{"formula": "bismuth zirconium niobium oxide glass (Zr/(Bi+Zr+Nb) = 0.25, Nb/(Bi+Zr+Nb) = 0.04)", "xc": "ML-DFT (r2SCAN)", "remark": "a learned potential made the glass", "zero-frequency dielectric constant": 26.0}
{"formula": "amorphous Al53Sr31Hf16 oxide", "xc": "ML-DFT (r2SCAN)", "remark": "a learned potential made the glass", "zero-frequency dielectric constant": 11.1}
{"formula": "amorphous Ge18Ga13S40Te29", "xc": "ML-DFT (r2SCAN)", "remark": "a learned potential made the glass", "zero-frequency dielectric constant": 14.6}
{"formula": "AlLaHfON glass (25.4 at.% Al, 9.7 at.% La, 5.2 at.% Hf, 53.2 at.% O and 6.6 at.% N)", "xc": "ML-DFT (r2SCAN)", "remark": "a learned potential made the glass", "zero-frequency dielectric constant": 14.4}
{"formula": "Te-Ge-Se glass (33 at.% Ge and 21 at.% Se, balance Te)", "xc": "ML-DFT (r2SCAN)", "remark": "a learned potential made the glass", "zero-frequency dielectric constant": 19.4}
{"formula": "TaON glass (32.2 at.% Ta, 42 at.% O and 25.7 at.% N)", "xc": "ML-DFT (r2SCAN)", "remark": "a learned potential made the glass", "zero-frequency dielectric constant": 24.8}
{"formula": "hafnium zirconium zinc oxide glass (Zr/(Hf+Zr+Zn) = 0.27, Zn/(Hf+Zr+Zn) = 0.16)", "xc": "ML-DFT (r2SCAN)", "remark": "a learned potential made the glass", "zero-frequency dielectric constant": 20.3}
{"formula": "Sn-Se-S-Ti glass (22 at.% Se, 22 at.% S and 20 at.% Ti, balance Sn)", "xc": "ML-DFT (r2SCAN)", "remark": "a learned potential made the glass", "zero-frequency dielectric constant": 28.2}
{"formula": "indium silicon tantalum oxide glass (Si/(In+Si+Ta) = 0.35, Ta/(In+Si+Ta) = 0.24)", "xc": "ML-DFT (r2SCAN)", "remark": "a learned potential made the glass", "zero-frequency dielectric constant": 11.3}
{"formula": "gallium tin magnesium oxide glass (Ga₀.₇₇Sn₀.₁₂Mg₀.₁₁O₁.₅₀₅)", "xc": "ML-DFT (r2SCAN)", "remark": "a learned potential made the glass", "zero-frequency dielectric constant": 11.7}
{"formula": "silicon aluminum strontium oxide glass (Al/(Si+Al+Sr) = 0.27, Sr/(Si+Al+Sr) = 0.2)", "xc": "ML-DFT (r2SCAN)", "remark": "a learned potential made the glass", "zero-frequency dielectric constant": 6.72}
{"formula": "strontium hafnium tellurium oxide glass (Hf/(Sr+Hf+Te) = 0.37, Te/(Sr+Hf+Te) = 0.05)", "xc": "ML-DFT (r2SCAN)", "remark": "a learned potential made the glass", "zero-frequency dielectric constant": 14.5}
{"formula": "boron yttrium magnesium titanium oxide glass (Y/(B+Y+Mg+Ti) = 0.21, Mg/(B+Y+Mg+Ti) = 0.1, Ti/(B+Y+Mg+Ti) = 0.07)", "xc": "ML-DFT (r2SCAN)", "remark": "a learned potential made the glass", "zero-frequency dielectric constant": 8.6}
{"formula": "titanium indium yttrium oxide glass (In/(Ti+In+Y) = 0.34, Y/(Ti+In+Y) = 0.22)", "xc": "ML-DFT (r2SCAN)", "remark": "a learned potential made the glass", "zero-frequency dielectric constant": 21.8}
{"formula": "titanium germanium tantalum oxide glass (Ge/(Ti+Ge+Ta) = 0.31, Ta/(Ti+Ge+Ta) = 0.12)", "xc": "ML-DFT (r2SCAN)", "remark": "a learned potential made the glass", "zero-frequency dielectric constant": 17.0}
{"formula": "indium hafnium silicon oxide glass (Hf/(In+Hf+Si) = 0.38, Si/(In+Hf+Si) = 0.15)", "xc": "ML-DFT (r2SCAN)", "remark": "a learned potential made the glass", "zero-frequency dielectric constant": 15.1}
{"formula": "amorphous Si67Ba26Ti7 oxide", "xc": "ML-DFT (r2SCAN)", "remark": "a learned potential made the glass", "zero-frequency dielectric constant": 7.8}
{"formula": "amorphous Co70B30 oxide", "xc": "ML-DFT (r2SCAN)", "remark": "a learned potential made the glass", "zero-frequency dielectric constant": 10.4}
{"formula": "amorphous Cu81Nb19 oxide", "xc": "ML-DFT (r2SCAN)", "remark": "a learned potential made the glass", "zero-frequency dielectric constant": 17.1}
{"formula": "tantalum tellurium tungsten titanium oxide glass (Te/(Ta+Te+W+Ti) = 0.32, W/(Ta+Te+W+Ti) = 0.19, Ti/(Ta+Te+W+Ti) = 0.08)", "xc": "ML-DFT (r2SCAN)", "remark": "a learned potential made the glass", "zero-frequency dielectric constant": 19.8}
{"formula": "amorphous Ge40In15Se22Te23", "xc": "ML-DFT (r2SCAN)", "remark": "a learned potential made the glass", "zero-frequency dielectric constant": 28.3}
{"formula": "amorphous Hf42P25Al20Si13 oxide", "xc": "ML-DFT (r2SCAN)", "remark": "a learned potential made the glass", "zero-frequency dielectric constant": 9.1}
{"formula": "amorphous Si23Ge13Te64", "xc": "ML-DFT (r2SCAN)", "remark": "a learned potential made the glass", "zero-frequency dielectric constant": 13.7}
{"formula": "amorphous In62Si21Hf17 oxide", "xc": "ML-DFT (r2SCAN)", "remark": "a learned potential made the glass", "zero-frequency dielectric constant": 13.9}